Calculated results with some random noise added

compound & space group & system & functional & remark & result \\
\hline
α-alumina & - & Mg$_\text{Al}$–Cu$_\text{i}$ complex & approximate DFT-HSE06 & Mg_Al–Cu_i can rearrange into a lower defect & pair binding energy (Mg$_\text{Al}$′ + Cu$_\text{i}^{•}$ → (Mg$_\text{Al}$–Cu$_\text{i}$)$^{×}$, positive if bound) 0.88 eV \\
polar orthorhombic hafnium oxide & Pca2$_{1}$ & Ti$_\text{Hf}$–v$_\text{O}$ complex & approximate DFT-HSE06 & - & (2+/+) level relative to the valence band maximum 3.43 eV \\
wurtzite gallium nitride & P6$_{3}$mc & Cd$_\text{Ga}$–Mn$_\text{Ga}$ complex & approximate DFT-HSE06 & - & pair binding energy (neutral defects, positive if bound) 1.34 eV \\
beta-Ga2O3 & C2/m & Zn on Ga's site next to interstitial Li & approximate DFT-HSE06 & - & pair binding energy (Zn$_\text{Ga}^{×}$ + Li$_\text{i}^{•}$ → (Zn$_\text{Ga}$–Li$_\text{i}$)$^{•}$, positive if bound) 0.63 eV \\
monoclinic zirconia & P2$_{1}$/c & Si$_\text{Zr}$–Si$_\text{Zr}$ complex & approximate DFT-HSE06 & some electrons of Si_Zr–Si_Zr(-2) may be the host's own & (0/2-) level relative to the valence band maximum 3.98 eV \\
diamond cubic silicon & Fd$\bar{3}$m & Au$_\text{Si}$–C$_\text{Si}$ complex & approximate DFT-HSE06 & - & pair binding energy (neutral defects, positive if bound) 0.49 eV \\
beta-silicon nitride & - & v$_\text{Si}$–O$_\text{i}$ complex & approximate DFT-HSE06 & v_Si–O_i(-1) can rearrange into a lower defect; v_Si–O_i(-2) can rearrange into a lower defect; v_Si–O_i can rearrange into a lower defect & (-/2-) level's depth below the conduction band minimum 3.25 eV \\